Surrogate-model predictions

| compound | symmetry | case | functional | remark | result |
|---|---|---|---|---|---|
| monoclinic HfO2 | - | Mg substituting for Hf paired with an O interstitial | ML-HSE06 | shallow levels aren't counted | energy of the -2/-4 transition below the conduction band bottom 2.65 eV |
| 4H-SiC | - | complex of silver in place of one carbon atom and substitutional titanium on the silicon sublattice | ML-predicted HSE06 | shallow levels aren't counted | ε(0/-1) above the valence band maximum 1.35 eV |
| SrTiO3 | I4/mcm | Si migration by the interstitial mechanism, tetragonal, charge 0 | ML-r2SCAN | - | long-range migration barrier 1.24 eV |
| α-quartz SiO2 | - | single O vacancy directly beside an extra Fe atom between lattice sites | ML-predicted HSE06 | - | defect-pair binding energy for v_O(+2) + Fe_i(+2) → v_O–Fe_i(+4) -2.51 eV |
| rutile GeO2 | P42/mnm | complex of Zr substituting for Ge and interstitial N | estimated HSE06 | shallow levels aren't counted | E(+3/+2) − E_VBM 0.34 eV |
| monoclinic ZrO2 | - | substitutional S on the O sublattice diffusing with a O vacancy, q = -2 | surrogate r2SCAN | - | activation energy for migration 2.99 eV |
| alpha-SnO | P4/nmm | manganese atom occupying a tin site paired with molybdenum in place of one tin atom | ML-predicted HSE06 | - | E_B (neutral) 0.44 eV |
| θ-Al2O3 | - | one Li atom in place of a host Al atom with one W atom in place of a host Al atom as its nearest neighbour | ML-HSE06 | shallow levels aren't counted | energy of the +1/0 transition above the valence band top 2.82 eV |
| zinc-blende GaAs | - | Se on As's site next to interstitial Li | surrogate HSE06 | - | binding energy (positive if they attract) (Se_As(+1) + Li_i(+1) → Se_As–Li_i(+2)) -0.42 eV |
| alpha-GaN | - | one F atom in an interstitial position with Te on the N sublattice as its nearest neighbour | surrogate HSE06 | - | binding energy for E_F pinned at the valence band's top 0.94 eV |
| fcc Au | - | substitutional Nb on the Au sublattice diffusing with a Au vacancy | estimated r2SCAN | - | energy barrier for diffusion (excluding formation) 0.98 eV |
| bixbyite Sc2O3 | - | Fe_i, q = 0 | surrogate HSE06 | - | migration barrier 0.75 eV |